Machine-learning estimates, not calculations

[estimated r2SCAN+rVV10] Pm-3m LaCd(110) on P63/mmc Ti(0001): work of interfacial separation = 2.6 J m-2
[estimated r2SCAN+rVV10] film of tetragonal MnAl (001) on tetragonal Fe₂B (001): work of interfacial separation = 4.6 J m-2
[estimated r2SCAN+rVV10] film of cubic TaN (100) on rhombohedral CuInO₂ (112̄0) (remark: this method failed a lab check: work of separation): work of interfacial separation = 2 J m-2
[estimated r2SCAN+rVV10] P4/mmm TiAl(110) on Pna21 BiInO3(110) (remark: this method failed a lab check: work of separation): work of interfacial separation = 1.8 J m-2
[estimated r2SCAN+rVV10] Pt (001)/ZnF₂ (110) (remark: this method failed a lab check: a work of adhesion's change between two substrates): work of separation (WoS) = 0.6 J m-2
[estimated r2SCAN+rVV10] film of tetragonal CuGaS₂ (101) on tetragonal ZnF₂ (100): work of interfacial separation = 0.9 J m-2
[estimated r2SCAN+rVV10] film of γ-Ni (100) on tetragonal PdS (001) (remark: this method failed a lab check: work of separation): work of interfacial separation = 2.9 J m-2
[estimated r2SCAN+rVV10] film of WC-type ZrTe (112̄0) on cubic GaAs (100) (remark: this method failed a lab check: work of separation): work of interfacial separation = 1.4 J m-2
[estimated r2SCAN+rVV10] P63/mmc Nb2AlC(10-10) on Pm-3m HfRu(110): work of interfacial separation = 3.4 J m-2
[estimated r2SCAN+rVV10] Y (0001)/ZnTiO₃ (101̄4) (remark: this method failed a lab check: a work of adhesion's change between two substrates): work of separation (WoS) = 3 J m-2
[estimated r2SCAN+rVV10] Cmcm CaAg(001) on Pm-3m ScPd3(111): work of interfacial separation = 2.3 J m-2
[estimated r2SCAN+rVV10] P4/mmm FePd(101) on Fm-3m PbTe(100) (remark: this method failed a lab check: work of separation): work of interfacial separation = 1.5 J m-2
[estimated r2SCAN+rVV10] film of orthorhombic Ru₅Si₃ (010) on rhombohedral NaNO₃ (101̄4) (remark: this method failed a lab check: work of separation): work of interfacial separation = 0.7 J m-2
[estimated r2SCAN+rVV10] Pt₃Sn (111)/WSi₂ (001) (remark: this method has passed no lab check, and failed one on pairs that react): work of separation (WoS) = 3.6 J m-2
[estimated r2SCAN+rVV10] Pbcn W2C(101) on Fm-3m Rh2P(111): work of interfacial separation = 3.8 J m-2
[estimated r2SCAN+rVV10] film of hexagonal AuSn (0001) on tetragonal Hf₃Si₂ (110): work of interfacial separation = 3.6 J m-2
[estimated r2SCAN+rVV10] film of cubic Rb₂O (110) on cubic antiperovskite Ca₃PN (110): work of interfacial separation = 1.1 J m-2
[estimated r2SCAN+rVV10] P-4m2 AlGaAs2(100) [zincblende (110)] on P4/nmm ThOS(001): work of interfacial separation = 0.8 J m-2
[estimated r2SCAN+rVV10] film of cementite-type Cr₃C (010) on α-Ti₃AlC₂ (0001): work of interfacial separation = 5.3 J m-2
[estimated r2SCAN+rVV10] film of cubic Yb (111) on hexagonal MoS₂ (0001) (remark: this method failed a lab check: work of separation): work of interfacial separation = 1.4 J m-2
[estimated r2SCAN+rVV10] Ni (001)/VN (110) (remark: this method has passed no lab check, and failed one on pairs that react): work of separation (WoS) = 4.3 J m-2
[estimated r2SCAN+rVV10] film of hexagonal PtSn (101̄1) on B2 LiTl (100): work of interfacial separation = 2.2 J m-2
[estimated r2SCAN+rVV10] P63/mcm Y5Ge3(10-10) on P21/m Pt6Si5(001): work of interfacial separation = 3.3 J m-2
[estimated r2SCAN+rVV10] film of tetragonal BaHI (001) on zinc-blende AgI (110): work of interfacial separation = 0.2 J m-2